Machine-learning estimates, not calculations

Q: What does surrogate r2SCAN+rVV10 give for Fm-3m Cu(100) on Pnma Na2S5(110) (remark: this method failed a lab check: work of separation)?
A: The interfacial work of separation is 1.5 J m-2.

Q: What does surrogate r2SCAN+rVV10 give for Fm-3m Au(100) on P4/nmm CaHBr(001) (remark: this method failed a lab check: work of separation)?
A: The interfacial work of separation is 0.3 J m-2.

Q: What does surrogate r2SCAN+rVV10 give for P21/c Ba2TiO4(10-1) on P213 FeSi(110)?
A: The interfacial work of separation is 1.5 J m-2.

Q: What does surrogate r2SCAN+rVV10 give for LiBr(100) [Fm$\bar{3}$m] with a Nb(100) [Im$\bar{3}$m] overlayer (remark: this method failed a lab check: work of separation)?
A: The interfacial work of separation is 0.7 J m-2.

Q: What does surrogate r2SCAN+rVV10 give for Mg(0001) deposited on Al-terminated LiAlO$_2$(101) (remark: this method failed a lab check: a work of adhesion's change between two substrates)?
A: The interfacial work of separation is 1.4 J m-2.

Task: estimate the surrogate r2SCAN+rVV10 result for AlP(111)B [F$\bar{4}$3m] with a Sm$_2$O$_2$Te(101) [I4/mmm] overlayer.
Answer: interfacial work of separation 0.7 J m-2

Task: estimate the surrogate r2SCAN+rVV10 result for MgBr$_2$(0001) [P$\bar{3}$m1] with a Mo$_2$B(001) [I4/mcm] overlayer (remark: this method failed a lab check: work of separation).
Answer: interfacial work of separation 0.3 J m-2

Task: estimate the surrogate r2SCAN+rVV10 result for LaCuOS(102) [P4/nmm] with a NiB(110) [Cmcm] overlayer (remark: this method failed a lab check: work of separation).
Answer: interfacial work of separation 1.4 J m-2